These calculated values have been blurred a little, so none is exact

Q: What does approximate HSE06 give for a fluorine interstitial paired with a F_i interstitial in wurtzite GaN (remark: the host may rearrange around F_i–F_i(+1); F_i can rearrange into a lower defect)?
A: The binding energy when E_F lies at mid-gap is 0.36 eV.

Task: estimate the approximate HSE06 result for a complex of F substituting for O and a Sc_Hf substitution in ferroelectric orthorhombic HfO2.
Answer: stabilization energy of the pair in F_O(+1) + Sc_Hf(-1) → F_O–Sc_Hf(0) 0.81 eV